Estimated by a model fitted to DFT

[surrogate r2SCAN+rVV10] cerium (111)/yttrium orthovanadate (110) interface (remark: this method failed a lab check: a work of adhesion's change between two substrates): separation work = 1.92 J m-2
[surrogate r2SCAN+rVV10] P42/nmc Nb4O5(100) on Pm-3m ZrRu(100): ideal work of separation (W_sep) = 4.37 J m-2
[surrogate r2SCAN+rVV10] Pt3Sn(111) on La2O3(0001) (A-type sesquioxide structure) (remark: this method failed a lab check: a work of adhesion's change between two substrates): separation work = 1.15 J m-2
[surrogate r2SCAN+rVV10] zirconium (0001)/Ta-terminated ditantalum nitride (0001) interface (remark: this method has passed no lab check, and failed one on pairs that react): separation work = 4.51 J m-2
[surrogate r2SCAN+rVV10] BaAg5 (10-10) [P6/mmm]/aluminum diboride (10-12) [P6/mmm] interface: ideal work of separation (W_sep) = 1.74 J m-2
[surrogate r2SCAN+rVV10] SrCuAs (0001) [P63/mmc]/barium orthoplumbate (112) [I4/mmm] interface: ideal work of separation (W_sep) = 1.85 J m-2
[surrogate r2SCAN+rVV10] P4/mmm NbIr(100) on Fd-3m SrPd2(111): ideal work of separation (W_sep) = 2.64 J m-2
[surrogate r2SCAN+rVV10] DyNiSb (110) [F-43m]/lanthanum gallate (100) [Pnma] interface: ideal work of separation (W_sep) = 1.58 J m-2